# Estimates from a network trained on simulations for known or invented materials (not simulated directly)

ML-r2SCAN predicts that an amorphous SiO<sub>2</sub>/HfO<sub>2</sub> gate stack with 75% Ti–25% Zr oxide dipole layer (remark: a learned potential made the glass; this method failed a lab check; the HfO2 is largely crystalline) has a V<sub>t</sub> shift of -0.066 V.
ML-r2SCAN gives amorphous SiO2/HfO2 with an oxide layer of 50% Ba and 50% Sn (remark: a learned potential made the glass; this method failed a lab check; the HfO2 is largely crystalline) a V<sub>t</sub> shift of -0.796 V.
ML-r2SCAN predicts that the a-SiO<sub>2</sub>/a-HfO<sub>2</sub> heterostructure with a ternary oxide interlayer of 50 cation% Be and 50 cation% La at a cation sheet density of 3.6×10¹⁴ cm⁻² (remark: a learned potential made the glass; this method failed a lab check; the HfO2 is largely crystalline) has a V<sub>t</sub> shift of -0.354 V.
ML-r2SCAN gives an amorphous SiO<sub>2</sub>/HfO<sub>2</sub> gate stack with 75% Dy–25% Rb oxide dipole layer (remark: a learned potential made the glass; this method failed a lab check; the HfO2 is largely crystalline) a V<sub>t</sub> shift of -0.798 V.